Surrogate-model predictions

RbLaS2(0001) (R-3m) covered by RuAl(111) (Pm-3m) was studied in ML-estimated r²SCAN+rVV10 (remark: this method failed a lab check: work of separation), where its work of separation equals 0.46 J m-2.
Within ML-estimated r²SCAN+rVV10, R-3m PdCoO2(0001) on P-3m1 HfSe2(0001) (remark: this method failed a lab check: work of separation) is found to have a work of separation of 2.03 J m-2.
scheelite-structured HfGeO4(001) with a Rh(111) overlayer was studied in ML-estimated r²SCAN+rVV10 (remark: this method failed a lab check: a work of adhesion's change between two substrates), where its work of separation equals 1.28 J m-2.
HgCdO2(100) (C2/m) covered by NbPd3(101) (I4/mmm) was studied in ML-estimated r²SCAN+rVV10 (remark: this method failed a lab check: work of separation), where its work of separation equals 3.77 J m-2.
Si(100) (Fd-3m) covered by ZrC(100) (Fm-3m) was studied in ML-estimated r²SCAN+rVV10 (remark: this method failed a lab check: work of separation), where its work of separation equals 2.18 J m-2.
Within ML-estimated r²SCAN+rVV10, Pbcn W2C(010) on Fd-3m LaRu2(111) is found to have a work of separation of 3.91 J m-2.
Within ML-estimated r²SCAN+rVV10, Pm-3n Mo3Si(100) on Fm-3m ThO2(111) (remark: this method failed a lab check: work of separation) is found to have a work of separation of 1.23 J m-2.
BaS3(100) (P-42_1m) covered by ScPt(111) (Pm-3m) was studied in ML-estimated r²SCAN+rVV10 (remark: this method failed a lab check: work of separation), where its work of separation equals 2.84 J m-2.
Within ML-estimated r²SCAN+rVV10, NbAs2(10-1) (C2/m) covered by ThTe(110) (Pm-3m) is found to have a work of separation of 1.85 J m-2.
Within ML-estimated r²SCAN+rVV10, BaAgP(0001) (P6_3/mmc) covered by TiTc(111) (Pm-3m) (remark: this method failed a lab check: work of separation) is found to have a work of separation of 1.84 J m-2.
Within ML-estimated r²SCAN+rVV10, MgGeP2(110) (I-42d) covered by AgAlSe2(110) (I-42d) is found to have a work of separation of 1.33 J m-2.
Mg2GeO4(110) (Fd-3m) covered by Pd3Sn(110) (Pm-3m) was studied in ML-estimated r²SCAN+rVV10 (remark: this method failed a lab check: work of separation), where its work of separation equals 1.88 J m-2.
Within ML-estimated r²SCAN+rVV10, TaN-terminated ε-Fe2N-structured Ta2N(−12−11) with an Au(111) overlayer (remark: this method has passed no lab check, and failed one on pairs that react) is found to have a work of separation of 3.11 J m-2.
Within ML-estimated r²SCAN+rVV10, Cmcm HfGe2(010) on R-3c LaCuO3(10-14) is found to have a work of separation of 4.01 J m-2.
TiGe2(111) (Fddd) covered by Hf2Te(001) (C2/m) was studied in ML-estimated r²SCAN+rVV10, where its work of separation equals 1.3 J m-2.
Pm-3m CoGa(110) on P63/mmc PtSb(10-10) was studied in ML-estimated r²SCAN+rVV10, where its work of separation equals 1.82 J m-2.
GeTe(111) (Fm-3m) covered by AgCu2PS4(010) (Pmn2_1) was studied in ML-estimated r²SCAN+rVV10, where its work of separation equals 0.43 J m-2.
GaP(100) (F-43m) covered by LiTl(100) (Pm-3m) was studied in ML-estimated r²SCAN+rVV10 (remark: this method failed a lab check: work of separation), where its work of separation equals 1.4 J m-2.
ZrTe3(001) (P2_1/m) covered by Zr3Te(100) (I-4) was studied in ML-estimated r²SCAN+rVV10, where its work of separation equals 2.06 J m-2.
P-6m2 LiPd(0001) on I-42m Cu2ZnGeS4(001) was studied in ML-estimated r²SCAN+rVV10 (remark: this method failed a lab check: work of separation), where its work of separation equals 1.96 J m-2.
Within ML-estimated r²SCAN+rVV10, Pm-3m Sr3SnO(110) on R-3m RbHoSe2(10-14) (remark: this method failed a lab check: work of separation) is found to have a work of separation of 0.75 J m-2.
Within ML-estimated r²SCAN+rVV10, Ba3P2O8(0001) (R-3m) covered by LaPt2(111) (Fd-3m) (remark: this method failed a lab check: work of separation) is found to have a work of separation of 1.42 J m-2.
Within ML-estimated r²SCAN+rVV10, Na2S(111) (Fm-3m) covered by Tl(0001) (P6_3/mmc) (remark: this method failed a lab check: work of separation) is found to have a work of separation of 0.36 J m-2.
CdP2(110) (Pna2_1) covered by ZrO2(210) (Pca2_1) was studied in ML-estimated r²SCAN+rVV10, where its work of separation equals 0.98 J m-2.